Output of a DFT surrogate for possibly hypothetical materials (not first-principles results)

amorphous Si42Y27Mg18Ba13 oxynitride with 18% N
functional: ML-r²SCAN
remark: a learned potential made the glass
zero-frequency dielectric constant: 11.8

As$_{0.12}$Se$_{0.88}$ glass
functional: ML-r²SCAN
remark: a learned potential made the glass
zero-frequency dielectric constant: 8.9

amorphous Ti48Bi33Ge19 oxide
functional: ML-r²SCAN
remark: a learned potential made the glass
zero-frequency dielectric constant: 23.9

amorphous Si71B25Nb4 oxide
functional: ML-r²SCAN
remark: a learned potential made the glass
zero-frequency dielectric constant: 3.85

amorphous Si26Ge12S27Se35
functional: ML-r²SCAN
remark: a learned potential made the glass
zero-frequency dielectric constant: 7.02

zirconium hafnium oxynitride glass (Hf/(Zr+Hf) = 0.23, N/(N+O) = 0.47)
functional: ML-r²SCAN
remark: a learned potential made the glass
zero-frequency dielectric constant: 28.6

In$_{0.5}$Pb$_{0.34}$Sn$_{0.16}$O$_{1.41}$ glass
functional: ML-r²SCAN
remark: a learned potential made the glass
zero-frequency dielectric constant: 17.8

amorphous Pb17Te83
functional: ML-r²SCAN
remark: a learned potential made the glass
zero-frequency dielectric constant: 41.7

Ta$_{0.51}$Al$_{0.24}$Sb$_{0.14}$S$_{0.11}$ glass
functional: ML-r²SCAN
remark: a learned potential made the glass
zero-frequency dielectric constant: 18.5

Si$_{0.67}$Al$_{0.17}$Sr$_{0.16}$O$_{1.75}$ glass
functional: ML-r²SCAN
remark: a learned potential made the glass
zero-frequency dielectric constant: 5.96

amorphous Ga55Si34W11 oxide
functional: ML-r²SCAN
remark: a learned potential made the glass
zero-frequency dielectric constant: 7.30

Al$_{0.85}$Nb$_{0.08}$W$_{0.07}$O$_{1.69}$ glass
functional: ML-r²SCAN
remark: a learned potential made the glass
zero-frequency dielectric constant: 9.8